Th2Pd2C3 (Pnnm, no. 58) by ML-r2SCAN -> universal anisotropy index A^U 0.59
CdLu2O4 (R3) by ML-r2SCAN+U -> universal anisotropy index A^U 0.204